# A fitted model's guesses for materials that may not exist (not simulated directly)

We ran ML-r2SCAN, quasi-harmonic to first order on MgNb2O4 (space group I-4m2) and found that its mean linear thermal expansion coefficient at 300 K from r2SCAN is 4.8 ×10⁻⁶ K⁻¹. When P(Si) in silicon nitride (space group P31c) (in the growth regime where the defect forms most readily) is calculated with ML-r2SCAN with HSE06 band edges (remark: further charges may be stable), the midgap formation energy is 1.39 eV.